Predictions of a model fitted to DFT for materials that may not exist (not simulated directly).

- a-La<sub>0.6</sub>Lu<sub>0.4</sub>O<sub>1.5</sub> on Ge: ML-r2SCAN with hybrid band edges (remark: a learned potential made the glass; this method failed a lab check) conduction band offset of La<sub>0.6</sub>Lu<sub>0.4</sub>O<sub>1.5</sub> with respect to Ge 2.81 eV
- Y<sub>2</sub>In<sub>2</sub>Si (Cmmm, orthorhombic): ML-r²SCAN formation energy -0.62 eV per atom